Surrogate-model predictions for materials that may not exist (not first-principles results):

We ran ML-HSEsol on BaHf2SnSe6 (space group Pmn21) and found that its high-frequency relative permittivity is 9.0.
We ran ML-HSE06 + spin-orbit coupling on Hg0.125Mg0.875S0.75Se0.25/Ge0.875Sn0.125 on InP(001) (remark: this method failed a lab check) and found that its valence band offset Ev(Hg0.125Mg0.875S0.75Se0.25) − Ev(Ge0.875Sn0.125) is -2.16 eV.